S2SeZn in P2_1/m, temperature: 300 K by ML-r²SCAN+rVV10 => lattice thermal conductivity without isotope scattering 2.2 W/(m K)
HgMg2Te3 in Cc, temperature: 300 K by ML-r²SCAN+rVV10 => lattice thermal conductivity without isotope scattering 1.2 W/(m K)
K2CuBi in Cmcm, at 300 K by ML-r²SCAN+rVV10 => lattice thermal conductivity without isotope scattering 0.9 W/(m K)
Zn14Cu2Ni3O19 in Pmmn, at 300 K by ML-r²SCAN+U => lattice thermal conductivity without isotope scattering 11 W/(m K)
AlNbO6Pt in P312, temperature: 300 K by ML-r²SCAN+rVV10 => lattice thermal conductivity without isotope scattering 15 W/(m K)
ordered Cs0.75Rb0.25Ag3S2 in P-3m1, temperature: 300 by ML-r2SCAN => isotope-pure κ_ph at T = 300 K, averaged over directions (BTE, r2SCAN) 0.4 W/(m K)
AgAl5Te8 in P-42m, at 300 K by ML-r²SCAN+rVV10 => lattice thermal conductivity without isotope scattering 2.7 W/(m K)
CsScSeTe in P-3m1 by ML-r2SCAN => isotope-pure κ_ph at T = 300 K, averaged over directions (BTE, r2SCAN) 2.1 W/(m K)
Al3CuP2Te2 in P-4m2 by ML-r²SCAN+rVV10 => isotope-pure κ_ph at T = 300 K, averaged over directions (BTE, r2SCAN) 12 W/(m K)
ordered Sr0.5Ca0.5S in P-3 by ML-r2SCAN => isotope-pure κ_ph at T = 300 K, averaged over directions (BTE, r2SCAN) 6 W/(m K)
Ga35N36Sc in P3m1, temperature: 300 K by ML-r2SCAN => lattice thermal conductivity without isotope scattering 128 W/(m K)
O2S2Sr2Zr in I4/mmm, temperature: 300 K by ML-r2SCAN => lattice thermal conductivity without isotope scattering 4 W/(m K)
cubic FLaO in F-43m by ML-r2SCAN => isotope-pure κ_ph at T = 300 K, averaged over directions (BTE, r2SCAN) 10 W/(m K)
BiCd2Cr3S8 in R-3m, temperature: 300 K by ML-r2SCAN => lattice thermal conductivity without isotope scattering 7 W/(m K)
Al7In3Ga14As24 in Pnma, at 300 K by ML-r²SCAN+rVV10 => lattice thermal conductivity without isotope scattering 14 W/(m K)
B6Na8O3Se13Tb2 in C2, temperature: 300 K by ML-r2SCAN => lattice thermal conductivity without isotope scattering 0.4 W/(m K)
Mn2O6Pt in C2/m, temperature: 300 K by ML-r²SCAN+rVV10 => lattice thermal conductivity without isotope scattering 99 W/(m K)
O24P6V4Zn in P-1, temperature: 300 K by ML-r²SCAN+U => lattice thermal conductivity without isotope scattering 2.2 W/(m K)
MgNiO7P2 in Cc, temperature: 300 K by ML-r²SCAN+U => lattice thermal conductivity without isotope scattering 4 W/(m K)
BiNaO6Sr3 in R-3c, temperature: 300 K by ML-r2SCAN => lattice thermal conductivity without isotope scattering 4 W/(m K)
MnAl2O4 in Fd-3m, at 300 K by ML-r²SCAN+U => lattice thermal conductivity without isotope scattering 20 W/(m K)
ordered Zn0.5Mg0.5Te in I-42d, temperature: 300 K by ML-r²SCAN+rVV10 => lattice thermal conductivity without isotope scattering 12 W/(m K)
ordered Hf0.4Zr0.6Si3O8 in R3c, temperature: 300 by ML-r2SCAN => isotope-pure κ_ph at T = 300 K, averaged over directions (BTE, r2SCAN) 2.1 W/(m K)
CsSc2Zr2N5 in P63/mmc by ML-r2SCAN => isotope-pure κ_ph at T = 300 K, averaged over directions (BTE, r2SCAN) 11 W/(m K)
AlO8PaTiV in C2, temperature: 300 K by ML-r²SCAN+U => lattice thermal conductivity without isotope scattering 6 W/(m K)
Tm2MoO6 in C2/c, temperature: 300 by ML-r2SCAN => isotope-pure κ_ph at T = 300 K, averaged over directions (BTE, r2SCAN) 2.8 W/(m K)
Mg4S5Sn in I4, temperature: 300 K by ML-r2SCAN => lattice thermal conductivity without isotope scattering 3.1 W/(m K)
n-decane (C10H22), temperature: 300 by ML-r²SCAN+rVV10 => isotope-pure κ_ph at T = 300 K, averaged over directions (BTE, r2SCAN) 2.3 W/(m K)
Be2CdS3 in Cmc2_1, temperature: 300 K by ML-r2SCAN => lattice thermal conductivity without isotope scattering 12 W/(m K)
BaGeO4Pb in P2_12_12_1, temperature: 300 K by ML-r2SCAN => lattice thermal conductivity without isotope scattering 1.2 W/(m K)
Fe5MgO9 in P2_1/c, temperature: 300 K by ML-r²SCAN+U => lattice thermal conductivity without isotope scattering 7 W/(m K)
Cs3FeINdO8 in Pnma, temperature: 300 K by ML-r2SCAN => lattice thermal conductivity without isotope scattering 1.7 W/(m K)